Output of a DFT surrogate for possibly hypothetical materials:

ML-r²SCAN with HSE06 band edges gives Sr-site Tm in SrF2 (space group Pbcn, orthorhombic) (under the most favorable growth conditions for the defect) (remark: further charges may be stable) an energy of defect formation with the Fermi level at the gap centre of -2.36 eV. ML-r²SCAN+rVV10 with HSE06 band edges predicts that As-site Sn in SiAs2 (space group Pbam, orthorhombic) (under the most favorable growth conditions for the defect) (remark: further charges may be stable) has an energy of defect formation with the Fermi level at the gap centre of 0.74 eV. ML-r²SCAN with HSE06 band edges predicts that a native Bi interstitial in Bi3RhO6 (space group Cc, monoclinic) (under the most favorable growth conditions for the defect) (remark: further charges may be stable) has an energy of defect formation with the Fermi level at the gap centre of 3.96 eV. ML-r²SCAN+rVV10 with HSE06 band edges predicts that O on Se's site in SrSe2 (space group C2/c) (in the growth that favours it most) (remark: further charges may be stable) has an energy of defect formation with the Fermi level at the gap centre of 1.49 eV. ML-r²SCAN with HSE06 band edges gives P-site Te in FeP4 (space group P21/c, monoclinic) (under the most favorable growth conditions for the defect) (remark: further charges may be stable) an energy of defect formation with the Fermi level at the gap centre of 1.22 eV. ML-r²SCAN+rVV10 with HSE06 band edges gives Sb-site P in HgGa4Sb4Te (space group R3m, rhombohedral) (under the most favorable growth conditions for the defect) (remark: further charges may be stable) an energy of defect formation with the Fermi level at the gap centre of 0.23 eV. an ML model of the study of a defect (r²SCAN+rVV10, against HSE06's band edges) predicts that an I interstitial in Li3In2GaTe6 (space group I-42d, tetragonal) (remark: further charges may be stable) has a formation energy of the defect with the Fermi level at mid-gap, under growth conditions that favour it of 2.34 eV. ML-r²SCAN+rVV10 with HSE06 band edges predicts that a Sc interstitial in BaP3 (space group C2/m, monoclinic) (under the most favorable growth conditions for the defect) (remark: further charges may be stable) has an energy of defect formation with the Fermi level at the gap centre of 2.33 eV. ML-r²SCAN with HSE06 band edges gives the Mg vacancy in MgZnSe2 (space group I-42d, tetragonal) (under the most favorable growth conditions for the defect) (remark: further charges may be stable) an energy of defect formation with the Fermi level at the gap centre of 1.39 eV. ML-r²SCAN+rVV10 with HSE06 band edges predicts that Cd-site Tb in CdMgTe2 (space group I-42d, tetragonal) (under the most favorable growth conditions for the defect) (remark: further charges may be stable) has an energy of defect formation with the Fermi level at the gap centre of 1.06 eV. ML-r²SCAN with HSE06 band edges predicts that the O vacancy in Lu2O3 (space group P-3m1, trigonal) (under the most favorable growth conditions for the defect) (remark: further charges may be stable) has an energy of defect formation with the Fermi level at the gap centre of -1.58 eV. ML-r²SCAN with HSE06 band edges gives Ga on Si's site in Si3N4 (space group Fd-3m) (in the growth that favours it most) (remark: further charges may be stable) an energy of defect formation with the Fermi level at the gap centre of 1.77 eV. ML-r²SCAN with HSE06 band edges predicts that Ag-site Pd in Ag2SO4 (space group Fddd, orthorhombic) (under the most favorable growth conditions for the defect) (remark: further charges may be stable) has an energy of defect formation with the Fermi level at the gap centre of 1.17 eV. ML-r²SCAN with HSE06 band edges gives the Be vacancy in chalcopyrite BeGeAs2 (under the most favorable growth conditions for the defect) (remark: further charges may be stable) an energy of defect formation with the Fermi level at the gap centre of 1.48 eV. ML-r²SCAN with HSE06 band edges predicts that the Cd vacancy in CsCdV3O9 (space group Pnma, orthorhombic) (under the most favorable growth conditions for the defect) (remark: further charges may be stable) has an energy of defect formation with the Fermi level at the gap centre of 2.46 eV. ML-r²SCAN+rVV10 with HSE06 band edges predicts that antisite Al on the Si sublattice in Cs2Al2Si3S10 (space group Fdd2, orthorhombic) (under the most favorable growth conditions for the defect) (remark: further charges may be stable) has an energy of defect formation with the Fermi level at the gap centre of 0.10 eV. ML-r²SCAN+rVV10 with HSE06 band edges gives the Br vacancy in Hg4ZnAs2Br4 (space group I-4, tetragonal) (under the most favorable growth conditions for the defect) (remark: further charges may be stable) an energy of defect formation with the Fermi level at the gap centre of 0.44 eV. an ML model of the study of a defect (r²SCAN+rVV10, against HSE06's band edges) predicts that interstitial Na in InAs (space group P63mc) (remark: further charges may be stable) has a formation energy of the defect with the Fermi level at mid-gap, under growth conditions that favour it of 0.04 eV. ML-r²SCAN with HSE06 band edges gives the Ge vacancy in CGeO4 (space group P21, monoclinic) (under the most favorable growth conditions for the defect) (remark: further charges may be stable) an energy of defect formation with the Fermi level at the gap centre of 5.63 eV. ML-r²SCAN with HSE06 band edges predicts that S-site F in AcAsS (space group P21/m, monoclinic) (under the most favorable growth conditions for the defect) (remark: further charges may be stable) has an energy of defect formation with the Fermi level at the gap centre of 0.59 eV. an ML model of the study of a defect (r²SCAN+rVV10, against HSE06's band edges) gives Hf-site Al in Ag2BeHfSe2S2 (space group C2, monoclinic) (remark: further charges may be stable) a formation energy of the defect with the Fermi level at mid-gap, under growth conditions that favour it of 0.23 eV. ML-r²SCAN with HSE06 band edges predicts that Ge-site Al in SrCu2GeS4 (space group P3221, trigonal) (under the most favorable growth conditions for the defect) (remark: further charges may be stable) has an energy of defect formation with the Fermi level at the gap centre of -0.13 eV. ML-r²SCAN+rVV10 with HSE06 band edges gives O-site N in LaPO4 (space group P-1, triclinic) (under the most favorable growth conditions for the defect) (remark: further charges may be stable) an energy of defect formation with the Fermi level at the gap centre of 1.06 eV. ML-r²SCAN with HSE06 band edges gives Sr on Ag's site in Ag2Al2SeS3 (space group C2) (in the growth that favours it most) (remark: further charges may be stable) an energy of defect formation with the Fermi level at the gap centre of 1.47 eV.